Estimates, from a fitted model

For each compound: ML-estimated bandgap [eV]; ML-estimated highest optical phonon frequency [cm⁻¹]; ML-estimated atomic volume [Å³]; ML-estimated formation enthalpy [eV per atom]
CsRbCl2: 8.11 125 35.8 -2.3
Er2CaS4: 2.92 330 23.3 -2.4
PI3O [#62]: 2.37 870 34.8 -0.61
Al2HgTe4: 1.79 336 31.3 -0.50
Li2SiTe0.43Se0.57O6: 4.89 1016 10.84 -2.1
MnBaSO: 2.33 539 21.1 -2.2
V2KPS10: 1.47 646 23.2 -0.71
PdRb2Se8: 1.49 285 29.2 -0.51
Sr2GaAs0.05Nb0.95O6: 3.76 821 12.22 -3.0
Al5Mg4RbSe12: 3.23 444 25.5 -1.3
Ce0.9Y0.1Tl2P2S7: 2.35 608 25.3 -0.9
AuAsS: 1.09 383 21.5 -0.07
SnSe0.174Te0.696S0.1I0.03: 0.41 145 30.5 -0.34
Ca2.76Ba0.24Fe2O5Cl2: 2.10 658 14.64 -2.6
Sr3F3SbS3: 2.44 411 21.2 -2.7
Cr2O2.7S0.3: 2.49 667 10.24 -2.2